Machine-learning estimates, not calculations

ML-predicted HSE06 hybrid DFT predicts that B on In's site next to Ga on P's site in zinc-blende InP in F-43m has an association energy (positive means attraction) for B(In)× + Ga(P)′ -> (B(In)-Ga(P))′ of 0.53 eV.
ML-predicted HSE06 hybrid DFT gives a Zn(Si)-Sb(Si) pair in diamond cubic silicon in No. 227 an association energy (positive means attraction) for Sb(Si)• + Zn(Si)′′ -> (Sb(Si)-Zn(Si))′ of 1.2 eV.
estimated HSE06 hybrid DFT predicts that a Si(Al)-Re(Al) pair in wurtzite aluminum nitride has an association energy (positive means attraction) for Re(Al)•• + Si(Al)• -> (Re(Al)-Si(Al))••• of -1.04 eV.
surrogate HSE06 hybrid DFT predicts that a N(O)-Mg(Sn) pair in rutile stannic oxide in No. 136 has an association energy (positive means attraction) for Mg(Sn)′ + N(O)•••• -> (Mg(Sn)-N(O))••• of 4.15 eV.
ML-HSE06 hybrid DFT predicts that a Sn(Si)-As(N) pair in beta-silicon nitride has an association energy (positive means attraction) for As(N)•• + Sn(Si)× -> (As(N)-Sn(Si))•• of 0.65 eV.
surrogate HSE06 hybrid DFT gives a Cuᵢ-Ga(C) pair in 3C-silicon carbide in No. 216 an association energy (positive means attraction) for Ga(C)× + Cuᵢ• -> (Ga(C)-Cuᵢ)• of 0.62 eV.
surrogate HSE06 hybrid DFT predicts that a Sc(Mg)-Fe(Mg) pair in MgO (magnesia) in No. 225 has an association energy (positive means attraction) for Fe(Mg)′ + Sc(Mg)• -> (Fe(Mg)-Sc(Mg))× of 0.63 eV.
ML-HSE06 hybrid DFT predicts that a Nᵢ-N(O) pair in monoclinic hafnia in No. 14 has an association energy (positive means attraction) for neutral pair from neutral constituents of 2.47 eV.
estimated HSE06 hybrid DFT gives a Fᵢ-Ga(O) pair in wurtzite zinc(II) oxide an association energy (positive means attraction) for Ga(O)′ + Fᵢ′ -> (Ga(O)-Fᵢ)′′ of 0.17 eV.
ML-predicted HSE06 hybrid DFT predicts that a Nᵢ-Li(Ga) pair in hexagonal gallium(III) nitride has an association energy (positive means attraction) for neutral pair from neutral constituents of 4.07 eV.
estimated HSE06 hybrid DFT predicts that a Kᵢ-Si(W) pair in 2H-tungsten diselenide has an association energy (positive means attraction) for Si(W)× + Kᵢ• -> (Si(W)-Kᵢ)• of 0.18 eV.
ML-HSE06 hybrid DFT gives a Vac(Al)-Fe(Al) pair in corundum (aluminum oxide) an association energy (positive means attraction) for Fe(Al)× + Vac(Al)′′ -> (Fe(Al)-Vac(Al))′′ of 1.01 eV.
estimated HSE06 hybrid DFT gives a Liᵢ-Vac(O) pair in low quartz (silicon dioxide) an association energy (positive means attraction) for Vac(O)•• + Liᵢ• -> (Vac(O)-Liᵢ)••• of -1.63 eV.
ML-predicted HSE06 hybrid DFT gives a Cl(O)-C(Ga) pair in monoclinic gallium(III) oxide an association energy (positive means attraction) for neutral pair from neutral constituents of 0.98 eV.
estimated HSE06 hybrid DFT predicts that a Zn(Hf)-Lu(Hf) pair in hafnon (hafnium orthosilicate) has an association energy (positive means attraction) for neutral pair from neutral constituents of 0.67 eV.
surrogate HSE06 hybrid DFT gives a Ta(Ga)-Mg(Zn) pair in InGaZnO₄ (IGZO) in No. 10 (ordered arrangement of the alloy atoms) an association energy (positive means attraction) for neutral pair from neutral constituents of 0.07 eV.